Crystal	Symmetry	System	Functional	Remark	Result
celsian (Al2BaO8Si2)	-	(110) facet, from the bulk band edges	ML-r2SCAN	-	valence band maximum below the vacuum level 7.47 eV
film of Co2Si(101) on BaAgSb(11-20)	-	-	ML-r²SCAN+rVV10 with HSE06 band edges	this method failed a lab check	n-SBH 0.22 eV
Rb2SnSrTe4	Pnma, orthorhombic	temperature: 300	ML-r²SCAN+rVV10	-	r2SCAN-BTE orientationally averaged lattice thermal conductivity at 300 K in the isotopically pure limit 0.36 W/(m·K)
monoclinic Ba2BiO6Sb	-	-	ML-HSE06	-	electronic contribution to the dielectric constant 4.61
RaSr2Hf2O7	I4/mmm	-	ML-r2SCAN	-	static εr 40.2
MgO2Zn	P3m1, trigonal	N substituting for O	ML-HSE06	further charges may be stable	(0/−) defect level above the top of the valence band 1.96 eV
HfAl2	P63/mmc	-	ML-r²SCAN+rVV10	-	predicted band gap 0.00 eV
amorphous Si72Mg22Y6 oxide	-	-	ML-r²SCAN with HSE06's shift	a learned potential made the glass; this method failed a lab check	predicted optical band gap (Tauc) 6.54 eV